ML-DFT (r2SCAN) predicts that tetragonal La₃Co₂Ge₂N₃ (P4̄m2) has a single-crystal elastic constant C12 of 85 GPa.
ML-DFT (r2SCAN) predicts that orthorhombic BaPt₂O₅ (Fmmm) has a speed of sound (longitudinal) of 4.35 km/s.
ML-DFT (r2SCAN) gives AuAl2 (Pnma) a speed of sound (longitudinal) of 4.68 km/s.
ML-DFT (r2SCAN) predicts that orthorhombic LaRuRh (Imma) has a mean atomic volume of 18.9 A^3/atom.